Neural-network predictions for known or invented materials:

* Tb4ZnSi3 (space group Pmm2, orthorhombic): ML-r2SCAN meta-GGA shear modulus 59 GPa
* Eu7ScO12 (space group C2/c, monoclinic), neutral O vacancy defect, O-rich limit: ML-r2SCAN meta-GGA formation energy 4.02 eV